Estimated by a model fitted to DFT

film of cubic YPt₃(110) on CrB-type TaB(010) / estimated r2SCAN+rVV10 / work of interfacial separation 5.3 J m-2
film of cubic CoSi(100) on cubic NaCl(100) / estimated r2SCAN+rVV10 (remark: this method failed a lab check: work of separation) / work of interfacial separation 0.38 J m-2
film of cubic TiC(100) on tetragonal BaHI(001) / estimated r2SCAN+rVV10 (remark: this method failed a lab check: work of separation) / work of interfacial separation 0.25 J m-2
Pm-3m Sr3SnO(110) on Fd-3m Bi2Ir2O7(110) / estimated r2SCAN+rVV10 / work of interfacial separation 2.06 J m-2
La(111) on top of BaSO₄(100) / estimated r2SCAN+rVV10 (remark: this method failed a lab check: a work of adhesion's change between two substrates) / work of separation (WoS) 0.99 J m-2
C2/m Ti8Se3(001) on I4/m Ga2Te5(121) / estimated r2SCAN+rVV10 (remark: this method failed a lab check: work of separation) / work of interfacial separation 2.19 J m-2
P-3m1 TiTe2(0001) on Pm-3m LaSn3(111) / estimated r2SCAN+rVV10 / work of interfacial separation 0.75 J m-2
film of TaN(112̄0) (P6̄2m) on L10 MnPt(101) / estimated r2SCAN+rVV10 / work of interfacial separation 2.57 J m-2
film of SiO₂(001) (I4̄2d) on defect chalcopyrite ZnAl₂Se₄(001) / estimated r2SCAN+rVV10 / work of interfacial separation 1.22 J m-2
film of cubic SrSe(100) on cubic NaF(100) / estimated r2SCAN+rVV10 / work of interfacial separation 0.49 J m-2
film of D022 NbGa₃(001) on tetragonal Zr₅Te₄(100) / estimated r2SCAN+rVV10 / work of interfacial separation 1.19 J m-2
film of orthorhombic LaRh(001) on perovskite LaLuO₃(001) / estimated r2SCAN+rVV10 (remark: this method failed a lab check: work of separation) / work of interfacial separation 1.59 J m-2